{"formula": "Au4Fe4Rh3", "sg": "Immm", "xc": "ML-DFT-r2SCAN", "unscreened plasma frequency [eV]": 4.7}
{"formula": "(10-11) lithium vanadium disulfide surface", "sg": "P63/mmc", "case": "from the bulk band edges", "xc": "ML-r²SCAN+rVV10", "E_vac − E_VBM [eV]": 4.3}
{"formula": "Pm-3m NbIr3(100) on Pm-3m TbHg(111)", "xc": "ML-r²SCAN+rVV10", "remark": "this method failed a lab check", "work of separation W_sep [J/m^2]": 4.0}
{"formula": "BiSr2VO6", "sg": "Pnma", "xc": "ML-DFT-r2SCAN", "remark": "without LO-TO splitting", "highest phonon wavenumber at q = 0 (without LO–TO splitting) [cm^-1]": 911}
{"formula": "(310) Ge2InNd2 surface", "sg": "P4/mbm", "xc": "ML-DFT-r2SCAN", "work function φ [eV]": 3.6}
{"formula": "(100) HoPt2 surface", "sg": "Fd-3m", "xc": "ML-DFT-r2SCAN", "work function φ [eV]": 3.6}
{"formula": "amorphous As38Ge15Sb33Se14", "xc": "ML-DFT-HSE06", "remark": "a learned potential made the glass", "estimated band gap excluding tail states [eV]": 1.4}
{"formula": "La3Si6Ni2Ir6", "sg": "I4/mmm", "xc": "ML-DFT-r2SCAN", "estimated band gap Eg [eV]": 0.0}
{"formula": "ordered ZnS0.5Se0.5", "sg": "P-4m2", "xc": "ML-DFT-r2SCAN", "direction-averaged phonon thermal conductivity of the isotopically pure crystal at 300 K from the Boltzmann transport equation with r2SCAN [W/mK]": 21}
{"formula": "Co2GeNbO12TaTi", "sg": "P42nm", "xc": "ML-DFT-r2SCAN", "static dielectric constant": 37}
{"formula": "cementite-type tricobalt carbide", "xc": "ML-DFT-r2SCAN", "direction-averaged coefficient of linear thermal expansion (CLTE) at 300 K [10⁻⁶/K]": 11}
{"formula": "amorphous Sb49S43Si8", "xc": "ML-r²SCAN+rVV10", "remark": "a learned potential made the glass", "tensile modulus [GPa]": 22}